Machine-learning estimates, not calculations

We ran estimated r²SCAN+rVV10 on Im-3m Li(100) on R-3m RbHoS2(0001) (remark: this method failed a lab check: work of separation) and found that its work of separation is 0.21 J/m².
When Ibam V₆Si₅(011)/P6/mmm NdGa₂(0001) is calculated with estimated r²SCAN+rVV10, the work of separation is 3.01 J/m².
We ran estimated r²SCAN+rVV10 on P6₃mc GaN(0001)B/P3̄m1 MgCl₂(0001) and found that its work of separation is 0.2 J/m².
We ran estimated r²SCAN+rVV10 on P63/mmc PdTe(10-10) on P-3m1 Ni2In3(01-11) and found that its work of separation is 1.43 J/m².